Surrogate-model predictions for materials that may not exist.

Task: estimate the ML-HSE result for monoclinic YMgScSeO8 in Cm.
Answer: electronic permittivity 3.51

Q: What does ML-HSE give for orthorhombic Lu7YO12 in I2_12_12_1?
A: The electronic permittivity is 3.60.